Predictions of a model fitted to DFT for real and hypothetical materials (not calculations)

With ML-r2SCAN+rVV10, we obtain for Cd and Zn on each other's sites in ZnCd4Se5 [R3m] (charge: 0) an energy to exchange two nearby atoms of -0.1 eV.
Calculations on Li and C on each other's sites in Li4C4Bi [R-3m] (charge: 0) with ML-r2SCAN yield an energy to exchange two nearby atoms of 2.8 eV.
With ML-r2SCAN, we obtain for the Ni–Ge exchange defect in LaNiGe<sub>2</sub> [Cmcm] (charge: 0) an energy to exchange two nearby atoms of 1.0 eV.
Calculations on the Ga–La exchange defect in LaGa<sub>2</sub>Al [Cmcm] (charge: 0) with ML-r2SCAN yield an energy to exchange two nearby atoms of 3.5 eV.